Properties predicted by machine learning for possibly hypothetical materials (not calculations)

alpha-Na2CO3; ML-DFT-r2SCAN; mean linear thermal expansion at 300 K 25.2 ppm/K
a-La0.54Si0.24Mg0.22O1.06N0.3; ML-r2SCAN+rVV10 (remark: a learned potential made the glass); Young's modulus 89 GPa
MgCdTe2 (P3m1, #156), Cd_i center; ML-DFT-HSE06 (remark: further charges may be stable); transition level above valence band (+1/0) 1.54 eV
NbRuRhIr (Pmmm, #47); ML-DFT-r2SCAN; plasma frequency 6.39 eV